Rough figures, taken from calculations and perturbed at random

With approximate HSE06, we obtain for the Al-C pair (Al$_\text{Zr}$–C$_\text{O}$) in HfZrO$_{4}$ (Pc) (ordered alloy phase) a (0/-3) CTL above the VBM of 4.17 eV.

With approximate HSE06, we obtain for the Mg-vacancy pair (Mg$_\text{In}$–Vac$_\text{In}$) in c-In$_{2}$O$_{3}$ a (0/-1) CTL above the VBM of 1.07 eV.

With approximate HSE06, we obtain for the Ti-O pair (Ti$_\text{Hf}$–O$_\text{i}$) in m-HfO$_{2}$ a (-3/-4) CTL above the VBM of 5.72 eV.

With approximate HSE06, we obtain for the Al-Be pair (Al$_\text{Ga}$–Be$_\text{i}$) in GaN (remark: at or just beyond a band edge in HSE06) a (+2/+1) CTL above the VBM of 3.17 eV.

With approximate HSE06, we obtain for the La-N pair (La$_\text{Zr}$–N$_\text{O}$) in zircon (ZrSiO$_{4}$) a (-1/-2) CTL above the VBM of 2.66 eV.

With approximate HSE06, we obtain for the vacancy in Si (remark: the host may rearrange around v_Si(-2)) a (-1/-2) CTL above the VBM of 1.19 eV.

Calculations on the Ga-Mg pair (Ga$_\text{Si}$–Mg$_\text{Si}$) in 4H-SiC with approximate HSE06 yield a (-2/-3) CTL above the VBM of 2.1 eV.

Calculations on the Ge-Hf pair (Ge$_\text{Al}$–Hf$_\text{Al}$) in AlN with approximate HSE06 yield a (+2/0) CTL above the VBM of 3.82 eV.

Calculations on the Al-Hf pair (Al$_\text{Y}$–Hf$_\text{Y}$) in cubic Y$_{2}$O$_{3}$ with approximate HSE06 yield a (+2/+1) CTL above the VBM of 0.77 eV.

With approximate HSE06, we obtain for the Cl-Mg pair (Cl$_\text{O}$–Mg$_\text{Zr}$) in baddeleyite (ZrO$_{2}$) a (-1/-2) CTL above the VBM of 5 eV.

With approximate HSE06, we obtain for the N-Sb pair (N$_\text{O}$–Sb$_\text{Sn}$) in rutile SnO$_{2}$ (P4$_{2}$/mnm) (remark: N_O–Sb_Sn(+6) may not be converged; the host may rearrange around N_O–Sb_Sn(+6)) a (+6/+1) CTL above the VBM of 0.26 eV.

With approximate HSE06, we obtain for P on Si's site next to interstitial F in alpha-quartz SiO2 (P3221) (remark: P_Si–F_i(0) is lower with its parts further apart; the host may rearrange around P_Si–F_i(-2)) a (0/-2) CTL above the VBM of 6.58 eV.

Calculations on the Y-vacancy pair (Y$_\text{La}$–Vac$_\text{O}$) in A-type La$_{2}$O$_{3}$ with approximate HSE06 yield a (+2/+1) CTL above the VBM of 3.95 eV.

With approximate HSE06, we obtain for the F-H pair (F$_\text{O}$–H$_\text{i}$) in wurtzite BeO (P6$_{3}$mc) a (0/-2) CTL above the VBM of 8.19 eV.

With approximate HSE06, we obtain for Zn on Ga's site next to a vacancy of As in CuAu-I ordered InGaAs2 (P-4m2) (an ordered alloy) a (+2/0) CTL above the VBM of -0.02 eV.

With approximate HSE06, we obtain for the C-Ca pair (C$_\text{Al}$–Ca$_\text{Al}$) in α-Al$_{2}$O$_{3}$ (R$\bar{3}$c) (remark: C_Al–Ca_Al(-4) has rearranged away from the named sites; the host may rearrange around C_Al–Ca_Al(-4); C_Al–Ca_Al(-4) may not be converged) a (-3/-4) CTL above the VBM of 6.82 eV.